Rough figures, taken from calculations and perturbed at random.

In approximate r²SCAN+rVV10, the work of separation associated with Fm-3m PbS(110) on P2/c ScTaO4(110) is about 1.03 J/m2.
Approximate r²SCAN+rVV10 puts the work of separation for Cmmm BiTi8O7(010) on P-6m2 ZrTe(10-10) at about 0.6 J/m2.
The short answer is that the approximate r²SCAN+rVV10 work of separation for cubic Ag$_{2}$O(110)/rock-salt NaI(100) is about 0.4 J/m2.
Using approximate r²SCAN+rVV10, we find that the work of separation for TaN(11$\bar{2}$0) (P$\bar{6}$m2)/tetragonal Nb$_{3}$Si(110) is about 4.3 J/m2.
[approximate r²SCAN+rVV10] The work of separation for rhombohedral Sb(0001) deposited on orthorhombic Ag2BaSnSe4(010) (remark: this method failed a lab check: work of separation) is about 0.2 J/m2.
In the approximate r²SCAN+rVV10 description of ε-Cu$_{15}$Si$_{4}$(100)/hexagonal LiO(10$\bar{1}$2) (remark: this method failed a lab check: work of separation), the work of separation is about 3.29 J/m2.
Modelling rhombohedral BaGeF$_{6}$(11$\bar{2}$0)/orthorhombic CaB$_{2}$O$_{4}$(101) with approximate r²SCAN+rVV10, one finds that the work of separation is about 0.1 J/m2.
This section concerns rhombohedral RbNdS2(10-11) deposited on tetragonal K2PtCl4(111), whose work of separation in approximate r²SCAN+rVV10 is about 0.6 J/m2.
Approximate r²SCAN+rVV10 puts the work of separation for anti-ThCr2Si2-type Gd$_{2}$BiO$_{2}$(001)/SnSe(010) (Cmcm) (remark: this method failed a lab check: work of separation) at about 1.54 J/m2.
As for fcc Pt(100)/sillenite Bi$_{12}$SiO$_{20}$(110) (remark: this method failed a lab check: work of separation), the work of separation with approximate r²SCAN+rVV10 comes out at about 1.4 J/m2.
Note that the approximate r²SCAN+rVV10 work of separation for cubic Si(111)/trigonal La$_{2}$O$_{3}$(0001) is about 1.24 J/m2.
The entry for cubic PbSe(110)/zinc-blende AlSb(110) records the approximate r²SCAN+rVV10 work of separation as about 0.87 J/m2.
The approximate r²SCAN+rVV10 value of the work of separation for tetragonal Hf$_{2}$Si(101)/trigonal SrMg$_{2}$Sb$_{2}$(0001) (remark: this method failed a lab check: work of separation) is 1.67 J/m2.
This section concerns P4/nmm BaHfN2(001) on F-43m ThNiSn(100), whose work of separation in approximate r²SCAN+rVV10 is 1.62 J/m2.
The approximate r²SCAN+rVV10 number for the work of separation of hexagonal NiSb(10$\bar{1}$1)/tetragonal SrHCl(001) (remark: this method failed a lab check: work of separation) is 0.1 J/m2.
With exchange and correlation described by approximate r²SCAN+rVV10, the work of separation for hexagonal Ti$_{5}$Si$_{3}$(10$\bar{1}$0)/rhombohedral GaF$_{3}$(01$\bar{1}$2) (remark: this method failed a lab check: work of separation) is about 2.46 J/m2.
The work of separation for rhombohedral Sb(0001)/monoclinic Sb$_{2}$AsS$_{2}$(20$\bar{1}$) (remark: this method failed a lab check: work of separation), according to approximate r²SCAN+rVV10, is about 0.3 J/m2.
